Predictions of a model fitted to DFT (not simulated directly).

In4TeSe3 in P63mc | ML-r2SCAN+rVV10 (remark: without LO-TO splitting) | highest-frequency Γ mode without LO–TO splitting: 232 1/cm
LiRaN in P213 | ML-r2SCAN+rVV10 | G-modulus: 17.1 GPa
Ga3B11 in Immm, B and Ga on each other's sites, charge: 0 | ML-DFT (r2SCAN) | energy cost of swapping two nearby atoms: 2.59 eV
Se₀.₄₂Sc₀.₂₆In₀.₁₉Te₀.₁₃ glass | ML-r2SCAN+rVV10 (remark: a learned potential made the glass) | density ρ: 4.95 g/cm³
SbTeBr in Pnma | ML-hybrid DFT (HSE06) | predicted bandgap: 1.52 eV
Mn₂GeS₄ in I4̄2m, temp. 300 K | ML-DFT (r2SCAN) | lattice thermal conductivity κ_pure of isotopically pure material: 6.2 W/m-K
film of crystalline WTiC₂ on HfO₂, with 7 interfacial O atoms per nm² | ML-DFT (r2SCAN) (remark: a learned potential made the glass; this method failed a lab check) | effective metal work function: 4.24 eV
Nb₂Ni₃Fe in Pban | ML-DFT (r2SCAN) | free-carrier plasma frequency: 2.80 eV